Neural-network predictions for materials that may not exist (not calculations):

When the La-ended lanthanum oxyorthosilicate (010)/tin (100) interface is calculated with ML-r²SCAN+rVV10 with HSE06 band edges, the Φ_Bn is 2.42 eV.
When CuZn(110) on WO3(−101) (monoclinic tungsten trioxide structure) is calculated with ML-r²SCAN+rVV10 with HSE06 band edges, the Φ_Bn is 0.02 eV.
When the hafnium silicate (100)/hafnium (0001) interface is calculated with ML-r²SCAN+rVV10 with HSE06 band edges, the Φ_Bn is 2.21 eV.
We ran ML-r²SCAN+rVV10 with HSE06 band edges on the anatase-structured titanium dioxide (001)/Cu3Au (111) interface and found that its Φ_Bn is 0.22 eV.